Estimates for ideal, clean interfaces

At the ML-estimated r2SCAN+rVV10 level, a film of PrCd(100) [Pm-3m] on ZrB₁₂(111) [Fm-3m] shows an ideal work of separation of 4 J/m².

According to ML-estimated r2SCAN+rVV10, I-42d ZnSiAs2(100) on Ibam SiS2(010) has an ideal work of separation of 0.2 J/m².

According to ML-estimated r2SCAN+rVV10, Pm-3m LaSn3(110) on Pm-3m KMgF3(100) (remark: this method failed a lab check: work of separation) has an ideal work of separation of 0.6 J/m².

According to ML-estimated r2SCAN+rVV10, a film of MoP(10-10) [P-6m2] on Mo₃Si(100) [Pm-3n] has an ideal work of separation of 3.6 J/m².